Estimated by a model fitted to DFT

Within surrogate r2SCAN+rVV10, hexagonal FeSn(0001) deposited on hexagonal ZrB<sub>2</sub>(10-11) is found to have a work of separation per unit area of 3.91 J/m².

Within surrogate r2SCAN+rVV10, Pnma IrSi(101) on Fm-3m NaF(100) (remark: this method failed a lab check: work of separation) is found to have a work of separation per unit area of 0.52 J/m².

cubic HoTe(100) deposited on tetragonal TlSe(211) was studied in surrogate r2SCAN+rVV10 (remark: this method failed a lab check: work of separation), where its work of separation per unit area equals 0.97 J/m².

Within surrogate r2SCAN+rVV10, R-3m PtTe(0001) on P-31m SrSb2O6(10-11) (remark: this method failed a lab check: work of separation) is found to have a work of separation per unit area of 0.39 J/m².